Surrogate-model predictions

F on Se's site next to Ti on W's site in 2H-WSe2 in P63/mmc was studied in estimated HSE06 hybrid DFT, where its binding energy of the complex (neutral pair from neutral constituents, energy cost of separating the pair) equals 1.92 eV.
Within ML-predicted HSE06 hybrid DFT, the (Clᵢ–Liᵢ) defect complex in wurtzite gallium nitride is found to have a binding energy of the complex (Fermi level at the valence band maximum, energy cost of separating the pair) of -0.06 eV.
The (B(Si)–F(Si)) defect complex in 3C-silicon carbide was studied in ML-estimated HSE06 hybrid DFT, where its binding energy of the complex (B(Si) (q = -1) + F(Si) (q = +2) -> (B(Si)-F(Si)) (q = +1), energy cost of separating the pair) equals 1.56 eV.
Within ML-predicted HSE06 hybrid DFT, the (C(As)–Li(Ga)) defect complex in ZB gallium arsenide is found to have a binding energy of the complex (C(As) (q = -1) + Li(Ga) (q = -1) -> (C(As)-Li(Ga)) (q = -2), energy cost of separating the pair) of -0.14 eV.
The (Se(Ge)–Mnᵢ) defect complex in α-germanium was studied in ML-estimated HSE06 hybrid DFT, where its binding energy of the complex (Se(Ge) (q = +2) + Mnᵢ (q = +1) -> (Se(Ge)-Mnᵢ) (q = +3), energy cost of separating the pair) equals -0.3 eV.
Within ML-predicted HSE06 hybrid DFT, the (C(O)–Sr(Mg)) defect complex in periclase (magnesium oxide) is found to have a binding energy of the complex (C(O) (q = -1) + Sr(Mg) (q = 0) -> (C(O)-Sr(Mg)) (q = -1), energy cost of separating the pair) of 0.24 eV.
Within ML-predicted HSE06 hybrid DFT, the (O(N)–Liᵢ) defect complex in sinoite (disilicon dinitride oxide) is found to have a binding energy of the complex (neutral pair from neutral constituents, energy cost of separating the pair) of 3.42 eV.
The (Se(Si)–Liᵢ) defect complex in diamond cubic silicon in Fd-3m was studied in surrogate HSE06 hybrid DFT, where its binding energy of the complex (Se(Si) (q = +1) + Liᵢ (q = +1) -> (Se(Si)-Liᵢ) (q = +2), energy cost of separating the pair) equals -0.23 eV.
Within ML-estimated HSE06 hybrid DFT, the (C(O)–S(O)) defect complex in θ-alumina is found to have a binding energy of the complex (neutral pair from neutral constituents, energy cost of separating the pair) of 0.89 eV.
The (Ge(In)–Na(In)) defect complex in CuAu-type In₀.₅Ga₀.₅As (ordered mixed crystal) was studied in ML-HSE06 hybrid DFT, where its binding energy of the complex (neutral pair from neutral constituents, energy cost of separating the pair) equals 1.05 eV.
The (Ge(In)–Zr(In)) defect complex in ZB indium phosphide was studied in ML-HSE06 hybrid DFT, where its binding energy of the complex (neutral pair from neutral constituents, energy cost of separating the pair) equals -0.29 eV.
F on O's site next to Mo on Hf's site in HfSiO4 in I41/amd was studied in ML-HSE06 hybrid DFT, where its binding energy of the complex (F(O) (q = -1) + Mo(Hf) (q = -1) -> (F(O)-Mo(Hf)) (q = -2), energy cost of separating the pair) equals 0.49 eV.
The (Hf(Zr)–Liᵢ) defect complex in ordered Hf₀.₅Zr₀.₅O₂ in Pc (ordered mixed crystal) was studied in ML-HSE06 hybrid DFT, where its binding energy of the complex (neutral pair from neutral constituents, energy cost of separating the pair) equals 0.21 eV.
Within estimated HSE06 hybrid DFT, the (P(O)–Naᵢ) defect complex in ferroelectric orthorhombic hafnium oxide is found to have a binding energy of the complex (P(O) (q = -1) + Naᵢ (q = +1) -> (P(O)-Naᵢ) (q = 0), energy cost of separating the pair) of 0.41 eV.
Within ML-predicted HSE06 hybrid DFT, the (Ta(B)–Fᵢ) defect complex in h-boron nitride in P6₃/mmc is found to have a binding energy of the complex (Fermi level in the middle of the gap, energy cost of separating the pair) of 2.95 eV.
Within ML-predicted HSE06 hybrid DFT, the (Ca(Ga)–V(Ga)) defect complex in zinc-blende gallium phosphide in F-43m is found to have a binding energy of the complex (Ca(Ga) (q = -1) + V(Ga) (q = 0) -> (Ca(Ga)-V(Ga)) (q = -1), energy cost of separating the pair) of 0.72 eV.
Within estimated HSE06 hybrid DFT, the (B(Ge)–S(O)) defect complex in rutile germanium dioxide in P4₂/mnm is found to have a binding energy of the complex (neutral pair from neutral constituents, energy cost of separating the pair) of 1.82 eV.
The (As(N)–Ba(Al)) defect complex in wurtzite aluminum nitride in P6₃mc was studied in ML-HSE06 hybrid DFT, where its binding energy of the complex (Fermi level at the valence band maximum, energy cost of separating the pair) equals 2.17 eV.
The (Si(Ga)–Nᵢ) defect complex in β-gallium oxide was studied in ML-predicted HSE06 hybrid DFT, where its binding energy of the complex (Si(Ga) (q = +1) + Nᵢ (q = +1) -> (Si(Ga)-Nᵢ) (q = +2), energy cost of separating the pair) equals -0.34 eV.
Br on O's site next to Ta on Zn's site in InGaZnO4 in P2/m (an ordered alloy) was studied in ML-predicted HSE06 hybrid DFT, where its binding energy of the complex (Fermi level at the valence band maximum, energy cost of separating the pair) equals -1.29 eV.
The (Li(Si)–P(Si)) defect complex in α-quartz silica in P3₂21 was studied in ML-estimated HSE06 hybrid DFT, where its binding energy of the complex (Li(Si) (q = -3) + P(Si) (q = +1) -> (Li(Si)-P(Si)) (q = -2), energy cost of separating the pair) equals 3.32 eV.
Within estimated HSE06 hybrid DFT, the (P(Ti)–Zn(Ti)) defect complex in tetragonal strontium titanate in I4/mcm is found to have a binding energy of the complex (P(Ti) (q = +1) + Zn(Ti) (q = -2) -> (P(Ti)-Zn(Ti)) (q = -1), energy cost of separating the pair) of 0.19 eV.
Within ML-estimated HSE06 hybrid DFT, the (V(Zn)–Fᵢ) defect complex in wurtzite zinc oxide is found to have a binding energy of the complex (V(Zn) (q = 0) + Fᵢ (q = 0) -> (V(Zn)-Fᵢ) (q = 0), energy cost of separating the pair) of 2.05 eV.
Within surrogate HSE06 hybrid DFT, the (P(Si)–Kᵢ) defect complex in zinc-blende Si₀.₅Ge₀.₅ (ordered mixed crystal) is found to have a binding energy of the complex (P(Si) (q = +1) + Kᵢ (q = +1) + 2 e⁻ -> (P(Si)-Kᵢ) (q = 0), energy cost of separating the pair) of 0.17 eV.
Within ML-predicted HSE06 hybrid DFT, the (C(N)–Naᵢ) defect complex in beta-silicon nitride is found to have a binding energy of the complex (neutral pair from neutral constituents, energy cost of separating the pair) of 4.13 eV.
Within ML-predicted HSE06 hybrid DFT, the (Y(Zr)–Zn(Zr)) defect complex in baddeleyite (zirconia) is found to have a binding energy of the complex (Y(Zr) (q = -1) + Zn(Zr) (q = +1) -> (Y(Zr)-Zn(Zr)) (q = 0), energy cost of separating the pair) of 1.01 eV.
Within ML-estimated HSE06 hybrid DFT, Mg on Sc's site next to Sr on Sc's site in cubic Sc2O3 in Ia-3 is found to have a binding energy of the complex (Mg(Sc) (q = 0) + Sr(Sc) (q = 0) -> (Mg(Sc)-Sr(Sc)) (q = 0), energy cost of separating the pair) of 0.98 eV.
Within ML-HSE06 hybrid DFT, the (Mo(Y)–Sc(Y)) defect complex in cubic yttrium oxide is found to have a binding energy of the complex (Mo(Y) (q = -2) + Sc(Y) (q = -1) -> (Mo(Y)-Sc(Y)) (q = -3), energy cost of separating the pair) of 0.01 eV.
Within estimated HSE06 hybrid DFT, the (Cl(S)–Mg(Zn)) defect complex in zinc-blende ZnS in F-43m is found to have a binding energy of the complex (Cl(S) (q = +1) + Mg(Zn) (q = 0) -> (Cl(S)-Mg(Zn)) (q = +1), energy cost of separating the pair) of 0.2 eV.